Surrogate-model predictions

Crystal & Method & Remark & Work of separation W_sep [J m-2] \\
\hline
molybdenum (110) on top of calcium telluride (100) & ML-estimated r2SCAN+rVV10 & this method failed a lab check: work of separation & 1.43 \\
I4/mmm Mn2Au(103) on Pnnm CaBr2(010) & ML-estimated r2SCAN+rVV10 & this method failed a lab check: work of separation & 0.49 \\
P-3m1 Ta2C(0001) on Fm-3m ZrO2(111) & ML-estimated r2SCAN+rVV10 & this method failed a lab check: work of separation & 2.23 \\
diniobium carbide (100) on top of dicalcium germanide (100) & ML-estimated r2SCAN+rVV10 & this method failed a lab check: work of separation & 2.18 \\
Pnma IrGe(001) on P63mc MgTe(10-10) & ML-estimated r2SCAN+rVV10 & this method failed a lab check: work of separation & 0.94 \\
dysprosium dihydride (111) on top of cubic carbon (111) & ML-estimated r2SCAN+rVV10 & this method failed a lab check: work of separation & 3.65 \\
zinc indium selenide (001) on top of platinum diphosphide (100) & ML-estimated r2SCAN+rVV10 & - & 1.04 \\
B13C2 (01-15) on top of Pt3Ge (211) & ML-estimated r2SCAN+rVV10 & - & 3.53 \\
iron (111) on top of A15 tungsten (111) & ML-estimated r2SCAN+rVV10 & - & 6.39 \\
dititanium carbide (100) on top of lead sulfide (100) & ML-estimated r2SCAN+rVV10 & this method failed a lab check: work of separation & 2.61 \\
copper (001)–V-terminated SrVO3 (001) interface & ML-estimated r2SCAN+rVV10 & this method has passed no lab check, and failed one on pairs that react & 1.39 \\
Nb3Pt (111) on top of t-ZrO2 (101) & ML-estimated r2SCAN+rVV10 & this method failed a lab check: work of separation & 2.41 \\